ML-DFT (r2SCAN) predicts that a (211) slab of cubic Ti4IrV3 intermetallic [Pm-3m] has a surface energy γ of 2.27 J/m2.

ML-DFT (r2SCAN) predicts that a (110) slab of orthorhombic strontium titanium nitride (Sr7Ti3N2) [Cmmm] has a surface energy γ of 0.46 J/m2.

ML-DFT (r2SCAN) gives a (010) slab of orthorhombic tungsten ruthenium gallium germanide (W6Ru12Ga5Ge) [Cmmm] a surface energy γ of 1.97 J/m2.

ML-DFT (r2SCAN) predicts that the rhombohedral CaCN2 (01-12) surface [R-3c] has a surface energy γ of 0.51 J/m2.

ML-DFT (r2SCAN) predicts that the cubic Y4SV3 (110) surface [Pm-3m] has a surface energy γ of 1.12 J/m2.

ML-DFT (r2SCAN) gives the hexagonal Hf (11-20) surface [P63/mmc] a surface energy γ of 1.97 J/m2.

ML-DFT (r2SCAN) gives the (01-13) surface of Mg2Rh3Bi [P-3m1] a surface energy γ of 1.29 J/m2.

ML-DFT (r2SCAN) gives the (100) surface of MgRu2Ir3 [P4mm] a surface energy γ of 2.50 J/m2.

ML-DFT (r2SCAN) predicts that a (111) slab of tetragonal PrMg8Zn4 intermetallic [I4/mmm] has a surface energy γ of 1.00 J/m2.

ML-DFT (r2SCAN) gives the (10-1) surface of Pd12O6BrCl11 [P21] a surface energy γ of 0.51 J/m2.

ML-r2SCAN+rVV10 gives the monoclinic ReSe2S (40-1) surface [Cm] a surface energy γ of 0.47 J/m2.

ML-r2SCAN+rVV10 predicts that a (001) slab of tetragonal nickel rhodium silicide (NiRhSi2) [P4mm] has a surface energy γ of 1.92 J/m2.

ML-DFT (r2SCAN) gives the monoclinic CsP2F7 (010) surface [C2/c] a surface energy γ of 0.08 J/m2.

ML-DFT (r2SCAN) predicts that the monoclinic LiAlB4C4 (001) surface [C2/m] has a surface energy γ of 0.79 J/m2.

ML-r2SCAN+rVV10 predicts that a (11-21) slab of trigonal ytterbium cadmium arsenide (YbCd2As2) [P-3m1] has a surface energy γ of 0.80 J/m2.

ML-DFT (r2SCAN) gives a (100) slab of orthorhombic thallium tantalum sulfide (TlTa2S4) [Pmc21] a surface energy γ of 0.16 J/m2.